Surrogate-model predictions

crystal & theory & remark & result \\
\hline
Cmcm ZrSi2(010) on Pm-3m LaMg(110) & ML-predicted r²SCAN+rVV10 & - & interface separation energy 2.85 J/m^2 \\
V$_3$B$_2$ (201) (P4/mbm) covered by HfIr$_3$ (100) (Pm-3m) & ML-predicted r²SCAN+rVV10 & - & interface separation energy 5.99 J/m^2 \\
GeSe (100) (Pnma) covered by BaPd (010) (Cmcm) & ML-predicted r²SCAN+rVV10 & this method failed a lab check: work of separation & interface separation energy 0.98 J/m^2 \\
NbAu$_2$ (10-10) (P6/mmm) covered by W (110) (Im-3m) & ML-predicted r²SCAN+rVV10 & - & interface separation energy 5.32 J/m^2 \\
P42/mnm GeO2(100) on Pnnm RuAs2(101) & ML-predicted r²SCAN+rVV10 & - & interface separation energy 1.03 J/m^2 \\
TiO (001) (C2/m) covered by Hf$_2$Si (101) (I4/mcm) & ML-predicted r²SCAN+rVV10 & - & interface separation energy 2.47 J/m^2 \\
K(110) on ZrO2(001) (baddeleyite structure) & ML-predicted r²SCAN+rVV10 & this method failed a lab check: a work of adhesion's change between two substrates & work of interfacial separation per unit area 0.7 J/m^2 \\
CuBSe$_2$ (101) (I-42d) covered by NbIr$_3$ (110) (Pm-3m) & ML-predicted r²SCAN+rVV10 & this method failed a lab check: work of separation & interface separation energy 2.81 J/m^2 \\
RbBr (100) (Fm-3m) covered by V (110) (Im-3m) & ML-predicted r²SCAN+rVV10 & this method failed a lab check: work of separation & interface separation energy 0.43 J/m^2 \\
P6/mmm YCu5(10-10) on Pmmn Cu3Al(001) & ML-predicted r²SCAN+rVV10 & - & interface separation energy 2.99 J/m^2 \\
SrTe (100) (Fm-3m) covered by Nb (100) (Im-3m) & ML-predicted r²SCAN+rVV10 & this method failed a lab check: work of separation & interface separation energy 1.27 J/m^2 \\
Ca$_2$Nb$_2$O$_7$ (110) (Fd-3m) covered by NiSi$_2$ (110) (Fm-3m) & ML-predicted r²SCAN+rVV10 & this method failed a lab check: work of separation & interface separation energy 0.82 J/m^2 \\
Cmc21 Ge2ON2(110) on Pnma SrCaSi(001) & ML-predicted r²SCAN+rVV10 & - & interface separation energy 2.67 J/m^2 \\
I-42d MgSiAs2(001) on Fm-3m K2Te(110) & ML-predicted r²SCAN+rVV10 & - & interface separation energy 0.58 J/m^2 \\
interface between Ca (111) and BiOCl (001) (matlockite structure) & ML-predicted r²SCAN+rVV10 & this method failed a lab check: a work of adhesion's change between two substrates & work of interfacial separation per unit area 0.82 J/m^2 \\
SrHfO$_3$ (010) (Pnma) covered by SrS$_2$ (112) (I4/mcm) & ML-predicted r²SCAN+rVV10 & - & interface separation energy 1.19 J/m^2 \\
Al(001) on SrF2(110) (fluorite structure) & ML-predicted r²SCAN+rVV10 & this method failed a lab check: a work of adhesion's change between two substrates & work of interfacial separation per unit area 0.42 J/m^2 \\
Pmmn Cu3Al(100) on Fm-3m Rb2Te(111) & ML-predicted r²SCAN+rVV10 & this method failed a lab check: work of separation & interface separation energy 0.46 J/m^2 \\
Ca$_4$P$_2$O (001) (I4/mmm) covered by PrMg$_2$ (100) (Fd-3m) & ML-predicted r²SCAN+rVV10 & this method failed a lab check: work of separation & interface separation energy 1.29 J/m^2 \\
interface between NiAl (110) and Ni$_2$B (101) (CuAl2 structure) & ML-predicted r²SCAN+rVV10 & this method has passed no lab check, and failed one on pairs that react & work of interfacial separation per unit area 3.98 J/m^2 \\
Te$_2$O$_5$ (001) (P2$_1$) covered by Na$_2$S (111) (Fm-3m) & ML-predicted r²SCAN+rVV10 & - & interface separation energy 0.51 J/m^2 \\
interface between Mg (0001) and TaN-terminated TaN (11−21) (ε-TaN structure) & ML-predicted r²SCAN+rVV10 & this method has passed no lab check, and failed one on pairs that react & work of interfacial separation per unit area 2.35 J/m^2 \\
FePt (100) (P4/mmm) covered by Pt$_3$Ge (211) (I4/mcm) & ML-predicted r²SCAN+rVV10 & - & interface separation energy 4.05 J/m^2 \\
P63/mmc Ta4AlC3(0001) on I-42d CuAlSe2(101) & ML-predicted r²SCAN+rVV10 & this method failed a lab check: work of separation & interface separation energy 2.22 J/m^2 \\